ML-r2SCAN+rVV10 gives TiSi₂ (010) (Fddd) covered by monoclinic Ga₂Se₃ (010) (remark: this method failed a lab check) a work of separation of 1.27 J/m².

ML-r2SCAN+rVV10 predicts that tetragonal HfO₂ (001) covered by trigonal ZrTe₂ (0001) (remark: this method failed a lab check) has a work of separation of 0.31 J/m².

ML-r2SCAN+rVV10 predicts that cubic Cu₃VS₄ (110) covered by cubic AlP (100) (remark: this method failed a lab check) has a work of separation of 1.33 J/m².

ML-r2SCAN+rVV10 predicts that hexagonal MoTe₂ (0001) covered by cubic NaCl (100) (remark: this method failed a lab check) has a work of separation of 0.23 J/m².

ML-r2SCAN+rVV10 gives Fm-3m YSb(100) on R-3m KLuS2(0001) (remark: this method failed a lab check) a work of separation of 0.25 J/m².

ML-r2SCAN+rVV10 gives ferroelectric orthorhombic ZrO₂ (100) covered by bcc Ra (100) (remark: this method failed a lab check) a work of separation of 0.99 J/m².

ML-r2SCAN+rVV10 gives trigonal CaMg₂Sb₂ (0001) covered by bcc W (100) (remark: this method failed a lab check) a work of separation of 2.39 J/m².

ML-r2SCAN+rVV10 predicts that Fm-3m MgO(100) on I41/amd MoB(001) (remark: this method failed a lab check) has a work of separation of 1.20 J/m².

ML-r2SCAN+rVV10 gives orthorhombic K₂S₃ (010) covered by hexagonal Ti (0001), coincidence cell 2 (remark: this method failed a lab check) a work of separation of 3.71 J/m².

ML-r2SCAN+rVV10 gives fcc Pd (100) covered by cubic Lu₂O₃ (110) (remark: this method failed a lab check) a work of separation of 1.77 J/m².

ML-r2SCAN+rVV10 predicts that cubic SrS (100) covered by bcc V (100) (remark: this method failed a lab check) has a work of separation of 1.06 J/m².

ML-r2SCAN+rVV10 predicts that orthorhombic Nb₂C (100) covered by orthorhombic Ag₂O₃ (010) (remark: this method failed a lab check) has a work of separation of 6.78 J/m².